Predictions of a model fitted to DFT (not first-principles results).

NiB(010)/BaSnF6(10-10) contact, coincidence cell 4
functional: ML-r2SCAN+rVV10 with HSE06 band edges
remark: this method failed a lab check
electron barrier: 1.4 eV

Cu2MgGeTeS3 (40-1) surface in C2/m, from the bulk band edges
functional: ML-r2SCAN
ionization energy: 5.3 eV

1L-SnSe2/Cr(100)
functional: ML-r2SCAN+rVV10
unrelaxed work of separation: 6.8 J/m²

Mg2SnGeN4 (010) surface in Pc
functional: ML-r2SCAN
ionization energy: 5.0 eV